Estimates for ideal, clean interfaces

ML-predicted r2SCAN+rVV10 run on TaB(111)/Ho2O2Se(01-11) (remark: this method failed a lab check: work of separation) finished: W_sep = 1.78 J m⁻²
ML-predicted r2SCAN+rVV10 run on SrAg5(11-21)/AlGa3N4(010) [wurtzite (11-20)] (remark: this method failed a lab check: work of separation) finished: W_sep = 1.44 J m⁻²
ML-predicted r2SCAN+rVV10 run on Pm-3m ZrIr3(111) on R-3 ZnSnF6(01-12) (remark: this method failed a lab check: work of separation) finished: W_sep = 0.92 J m⁻²
ML-predicted r2SCAN+rVV10 run on Cu(001)/WB(110) interface (remark: this method has passed no lab check, and failed one on pairs that react) finished: W_sep = 3.21 J m⁻²
ML-predicted r2SCAN+rVV10 run on Nb5Te4(100)/Ru(10-11) finished: W_sep = 2.18 J m⁻²
ML-predicted r2SCAN+rVV10 run on Pd4Se(110)/BaO(100) (remark: this method failed a lab check: work of separation) finished: W_sep = 1.31 J m⁻²
ML-predicted r2SCAN+rVV10 run on Hf2Si(001)/MgO(100) (remark: this method failed a lab check: work of separation) finished: W_sep = 1.62 J m⁻²
ML-predicted r2SCAN+rVV10 run on Sn(100)/S-terminated Ti2SC(0001) interface (remark: this method has passed no lab check, and failed one on pairs that react) finished: W_sep = 1.09 J m⁻²
ML-predicted r2SCAN+rVV10 run on CdZnTe2(100) [zincblende (110)]/SrHBr(001) finished: W_sep = 0.25 J m⁻²
ML-predicted r2SCAN+rVV10 run on Cmcm NiB(010) on Fd-3m ZnCr2O4(100) (remark: this method failed a lab check: work of separation) finished: W_sep = 1.46 J m⁻²
ML-predicted r2SCAN+rVV10 run on P2/c YTaO4(010) on R-3m TlBiTe2(0001) finished: W_sep = 0.3 J m⁻²
ML-predicted r2SCAN+rVV10 run on Cmcm HfSi2(010) on P63/mmc NiAs(10-10) finished: W_sep = 2.7 J m⁻²
ML-predicted r2SCAN+rVV10 run on VN(100)/PdAs2(100) finished: W_sep = 1.67 J m⁻²
ML-predicted r2SCAN+rVV10 run on P6/mmm TaB2(10-12) on F-43m BeS(100) (remark: this method failed a lab check: work of separation) finished: W_sep = 1.9 J m⁻²
ML-predicted r2SCAN+rVV10 run on P6/mmm NbAu2(10-11) on P2/c GdTaO4(001) (remark: this method failed a lab check: work of separation) finished: W_sep = 1.31 J m⁻²
ML-predicted r2SCAN+rVV10 run on P4/mbm YB4(100) on P6/mmm YSi2(11-20) finished: W_sep = 2.91 J m⁻²
ML-predicted r2SCAN+rVV10 run on Cu3Au(111)/TiAl-terminated Ti3AlN(001) interface (remark: this method has passed no lab check, and failed one on pairs that react) finished: W_sep = 3.01 J m⁻²
ML-predicted r2SCAN+rVV10 run on tetragonal MoO2(100)/InS(010) (remark: this method failed a lab check: work of separation) finished: W_sep = 0.22 J m⁻²
ML-predicted r2SCAN+rVV10 run on Pm-3m Ca3SnO(110) on Pnnm FeP2(010) finished: W_sep = 1.42 J m⁻²
ML-predicted r2SCAN+rVV10 run on Cu3Au(111)/Ac(111) finished: W_sep = 2.57 J m⁻²
ML-predicted r2SCAN+rVV10 run on Im-3m Li(110) on Fd-3m ScNi2(111) finished: W_sep = 2.24 J m⁻²
ML-predicted r2SCAN+rVV10 run on BaTe2(112)/RbPrSe2(10-11) finished: W_sep = 0.45 J m⁻²
ML-predicted r2SCAN+rVV10 run on I-42d CuGaSe2(101) on Pnnm FeSe2(101) finished: W_sep = 0.46 J m⁻²
ML-predicted r2SCAN+rVV10 run on ScRh3(111)/PtTe(0001) finished: W_sep = 2.04 J m⁻²